Values estimated by a neural network for real and hypothetical materials (not first-principles results):

Calculations on a-Sm0.8In0.2O1.5 in contact with GaN with ML-r2SCAN with hybrid band edges (remark: a learned potential made the glass; this method failed a lab check; 4f levels left out) yield an electron tunneling barrier of 0.35 eV. With ML-DFT (r2SCAN), we obtain for a (1 1 -1)-oriented surface of monoclinic YBiSe4 (yttrium bismuth selenide) [P2/c, monoclinic] an ionization potential (IP) of 5.32 eV. With ML-HSE06+SOC, we obtain for the In0.5625Ga0.4375As–Al0.4375Ga0.5625As0.375P0.625 heterointerface on GaAs(001) (remark: this method failed a lab check) a hole barrier from In0.5625Ga0.4375As into Al0.4375Ga0.5625As0.375P0.625 of 0.63 eV. Calculations on Rb2Na4Re3O9 [C2/c] with ML-hybrid DFT (HSE06) yield a predicted band-gap energy of 2.29 eV.